Crystal & Symmetry & Method & Remark & Result \\
\hline
P42/nmc HfO2(001) on Pm-3m SrMnO3(100) & - & ML-r2SCAN+rVV10 with HSE06 band edges & - & valence band step from SrMnO₃ to HfO₂ -1.01 eV \\
amorphous 34.2Al₂O₃·51SiO₂·14.8ZrO₂ & - & ML-r2SCAN & a learned potential made the glass & static dielectric constant ε0 7.37 \\
Be₄SiN₄ & P4̄3m & ML-r2SCAN & - & mh* 1.04 m_e \\
amorphous 62.1ZrO₂·23.4Ta₂O₅·14.5La₂O₃ & - & ML-r2SCAN & a learned potential made the glass & static dielectric constant ε0 22.4 \\